- Sr24ZrGe7O40 [Imm2]: ML-r²SCAN me* 0.48 m₀
- In0.25Al0.0625Ga0.6875Sb/Al0.1875Ga0.8125Sb on GaSb(001): ML-HSE06 + SOC (remark: this method failed a lab check) valence band offset (In0.25Al0.0625Ga0.6875Sb relative to Al0.1875Ga0.8125Sb) 0.15 eV